Approximate values from a learned model for possibly hypothetical materials (not calculations):

Fe5GaAl4 in Pmmm by ML-r2SCAN -> energy width ΔE of the hyperbolic window 0.00 eV